The following values are all machine-learning estimates of the named functional's results, rather than calculations or measurements. Some random noise has been added.

Evaluating the best-site segregation energy for the bismuth/silicon(111) heterointerface hosting zirconium at an interstitial site (remark: an idealized interface) with ML-predicted r2SCAN gives about -1.2 eV.
What does ML-predicted r2SCAN give for the interfacial segregation energy of arsenic substituting for Si at the interface that silicon(100) forms with amorphous hafnium titanate (remark: an idealized interface; a learned potential made the glass)? about -0.8 eV.
Property: interface segregation energy (lowest-energy interface site minus semiconductor bulk site); system: the Sc_i defect at the silicon(110) face beneath a layer of osmium (remark: an idealized interface); ML-predicted r2SCAN value: -2.8 eV.
At the ML-predicted r2SCAN level, the interfacial dopant segregation energy for an interstitial iron atom at the plane of contact between hafnium nitride and SiGe(110) (remark: an idealized interface) is -2.43 eV.
In the ML-predicted r2SCAN description of an interstitial fluorine atom at the interface that silicon(110) forms with HfGe (remark: an idealized interface), the segregation energy (energy change on moving the dopant from inside the semiconductor to its most stable interface site) is about -1.7 eV.
For aluminum on a host lattice site at the interface between lutetium and silicon(100) (remark: an idealized interface), the segregation energy (negative when the best interface site is more stable than a site inside the semiconductor) expected from ML-predicted r2SCAN is -1.1 eV.
For the solute segregation energy (energy with the dopant at its preferred interface site less that with it in the semiconductor) for an interstitial boron atom at the boundary between silicon(100) and a film of amorphous Al0.6Ti0.4O1.7 (remark: an idealized interface; a learned potential made the glass), the ML-predicted r2SCAN value is -2.3 eV.
If you need the interfacial dopant segregation energy for an interstitial copper atom at the silicon(110) face beneath a layer of Mo3Ge (remark: an idealized interface), ML-predicted r2SCAN gives -1.5 eV.
Applied to the TiPdGe/SiGe(100) heterointerface hosting one tungsten atom in an interstitial position (remark: an idealized interface), ML-predicted r2SCAN gives the dopant segregation energy as -2.3 eV.
Estimated segregation energy (negative when the best interface site is more stable than a site inside the semiconductor) for molybdenum at an interstitial site at the interface between amorphous Al0.6Hf0.4O1.7 and SiGe(100) (remark: an idealized interface; a learned potential made the glass) (ML-predicted r2SCAN): -0.5 eV.
Based on ML-predicted r2SCAN, the best-site segregation energy (interface minus semiconductor interior) for the palladium/silicon(111) heterointerface hosting scandium at an interstitial site (remark: an idealized interface) is estimated at -2.57 eV.
For strontium monosilicide on germanium(100) with an interstitial molybdenum atom at the interface (remark: an idealized interface), the ML-predicted r2SCAN segregation energy (dopant energy at the best interface site minus that inside the semiconductor) is -2.1 eV.
